| Formula | Functional | Remark | Conduction band offset (Er0.5Mg0.5O0.91N0.23 relative to 4H-SiC) [eV] |
|---|---|---|---|
| 4H-SiC/a-Er0.5Mg0.5O0.91N0.23 interface | ML-r2SCAN with hybrid band edges | a learned potential made the glass; this method failed a lab check; 4f levels left out | -0.3 |